Y2Zr24O51 (Pmm2), (112) surface; ML-r2SCAN; ionization potential (IP): 6.66 eV
BaNaSeF (P4/nmm), (103) surface; ML-r2SCAN+rVV10; ionization potential (IP): 4.07 eV
C4H10DyN3O12 (P-1), (010) surface; ML-r2SCAN+rVV10 (remark: 4f levels left out); ionization potential (IP): 6.86 eV
(1 1 0) CaMnO₂ surface (Fd3̄m); ML-r2SCAN; ionization potential (IP): 3.05 eV